Estimated by a model fitted to DFT

At the estimated r²SCAN+rVV10 level, ThRh3(100) (Pm-3m) deposited on MoB2(10-11) (R-3m) shows a work of interfacial separation of 5.45 J m⁻².